La0.5Y0.5Al0.25Sc0.75O3/KTa0.5Nb0.5O3 heterojunction, coherently strained to (001)-oriented PbSnO3 by an ML model of a dielectric-dependent hybrid + SOC (remark: this method failed a lab check) -> hole barrier from the first layer into the second -0.24 eV
CaBe2AsP (space group P3m1, no. 156) by ML-r²SCAN -> static dielectric constant 13.9